Output of a DFT surrogate for known or invented materials

Calculations on BaCuF4 [I41/a] with ML-HSE yield an electronic permittivity of 2.26. Calculations on Ba2Tm2Zn5Cd2Te8S4 [#2] with ML-HSEsol yield an electronic permittivity of 6.87.